Formula & Symmetry & Theory & m$_{e}$* (DOS) [m_0] \\
\hline
Na$_{3}$Ca$_{3}$AlP$_{4}$ & P6$_{3}$mc, no. 186 & ML-r2SCAN+rVV10 & 0.51 \\
Ca7Mg5W4N16 & P21 & ML-r²SCAN & 2.43 \\
Rb$_{3}$Al$_{2}$(PO$_{4}$)$_{3}$ & Pna2$_{1}$, no. 33 & ML-r²SCAN & 0.51 \\
anti-Ruddlesden-Popper Na$_{4}$OI$_{2}$ & - & ML-r²SCAN & 0.30 \\
C$_{7}$H$_{6}$Se$_{2}$S$_{3}$ & P6$_{3}$, no. 173 & ML-r2SCAN+rVV10 & 6.1 \\
YBi$_{3}$Ti$_{3}$O$_{12}$ & Pc, no. 7 & ML-r²SCAN & 1.83 \\
U3ZnNa4N8 & R-3m, no. 166 & ML-r²SCAN & 6.3 \\
C$_{14}$H$_{9}$BiN$_{2}$O$_{10}$ & P$\bar{1}$, no. 2 & ML-r2SCAN+rVV10 & 7.1 \\
C12H14CaN8 & P21/c & ML-r2SCAN+rVV10 & 5.2 \\
CaV2(PO4)2F2 & P21 & ML-r2SCAN+U & 9.6 \\
LuTiO$_{4}$ & I4$_{1}$/a, no. 88 & ML-r2SCAN+U & 8.0 \\
Al$_{4}$In$_{2}$Ga$_{4}$As$_{9}$P & P$\bar{4}$m2, no. 115 & ML-r²SCAN & 0.132 \\